crystal  space group  case  method  remark  result
melt-quenched amorphous silicon lanthanum oxynitride (La/(Si+La) = 0.35, N/(N+O) = 0.5)  -  -  ML-r2SCAN+rVV10  a learned potential made the glass  average number of nearest neighbors per cation 5.0
YScTi9BiP4  R3  -  ML-r2SCAN meta-GGA  -  C11 218 GPa
HfGeAs2P2O14  Cmc21  -  ML-r2SCAN meta-GGA  -  C44 50 GPa
Nb3AuAg  P213  -  ML-r2SCAN meta-GGA  -  density of states at the Fermi level 0.9 per eV per atom
Fm-3m PbS(110) on C2/m AlNbO4(110), fit 2  -  -  ML-r2SCAN+rVV10  -  interface dipole barrier -0.6 eV
LiCaP  P-6m2  -  ML-r2SCAN + spin-orbit coupling  -  electronic band gap at the r2SCAN+SOC level 1.2 eV
LaMg8Sb6  R-3  -  ML-r2SCAN+rVV10  -  predicted E_gap with SO coupling 0.0 eV
SrAg2ZrS4  I222  at T = 300 K  ML-r2SCAN+rVV10  -  κ_lat 0.6 W/(m K)